compound, functional, interfacial energy per unit area (γ_int) [J/m2]
film of ScNi2Ga on AlGaN2(10-10), ML-r2SCAN, 0.29
Pd2B on β-Ga2O3(100), ML-r2SCAN, 1.38
film of yttrium monosilicide on AlGaAs2(110), ML-r2SCAN, -0.38
film of magnesium on diamond(100), ML-r2SCAN, 3.50
film of erbium arsenide on InAlP2(001), ML-r2SCAN, 0.33
TaS2 on 3C-SiC(001), ML-r2SCAN, 1.03
ZrZn on α-Ga2O3(0001), ML-r2SCAN, -3.57
film of ZrNi on zinc oxide (10-10), ML-r2SCAN, -2.93
film of Ti3Cu4 on F-terminated diamond(100), ML-r2SCAN, -2.47
film of iridium ditelluride on zinc selenide (110), ML-r2SCAN, 0.82
film of YRh on beryllium telluride (110), ML-r2SCAN, -0.43
film of HfGa3 on InGaP2(001), ML-r2SCAN, 0.62
VN on BeTe(110), ML-r2SCAN, 0.88
film of vanadium diboride on zinc selenide (001), ML-r2SCAN, 1.70
film of Mo3Ge on cadmium selenide (000-1), ML-r2SCAN, 1.25
film of VCoSi on InAlP2(110), ML-r2SCAN, 1.64
film of Au2Bi on aluminum nitride (0001), ML-r2SCAN, 1.59
"RhTe on Si(001), with segregated C", ML-r2SCAN, 0.16
film of MoRh3 on Ga2AsP(001), ML-r2SCAN, 0.48
film of scandium trialuminide on InGaAs2(001), ML-r2SCAN, 0.33
film of strontium on O-terminated diamond(110), ML-r2SCAN, -1.63
film of Zr3Au on zinc oxide (000-1), ML-r2SCAN, -4.85
film of C49-TiSi2 on gallium nitride (10-10), ML-r2SCAN, 1.05
film of Ir2Si on Ga2AsSb(001), ML-r2SCAN, 0.79
film of LaPt5 on diamond(111), ML-r2SCAN, 3.66
film of NbRh on beryllium telluride (110), ML-r2SCAN, 0.78
film of tantalum on Ga2AsP(110), ML-r2SCAN, 0.13
film of ScNiSi on α-Ga2O3(11-20), ML-r2SCAN, -3.21
film of RhSb on aluminum nitride (10-10), ML-r2SCAN, 2.46
film of hafnium trialuminide on 3C-SiC(110), ML-r2SCAN, 2.34
film of Ti3Rh5 on zinc selenide (110), ML-r2SCAN, 0.98
Ti on BP(001), ML-r2SCAN, -0.47